ML-DFT (r2SCAN) gives monoclinic B4Mg2Nb3Si11Th3 in No. 3 a resistivity at 300 K of 50 μΩ cm. ML-DFT (r2SCAN) gives L21 Ag2InSc a resistivity at 300 K of 19 μΩ cm.